Machine-learning estimates, not calculations

When Fm-3m Rh(100) on Pm-3m SrZrO3(110) is calculated with surrogate r2SCAN+rVV10 (remark: this method failed a lab check: work of separation), the W_sep is 1.78 J/m^2. We ran surrogate r2SCAN+rVV10 on hexagonal Li3N(10-10) on an orthorhombic YCuS2(101) substrate and found that its W_sep is 1.08 J/m^2.